A fitted model's guesses (not first-principles results).

ML-r²SCAN gives SrCaZr2O6 (space group #65) a high-frequency dielectric constant ε∞ (r2SCAN) of 4.2.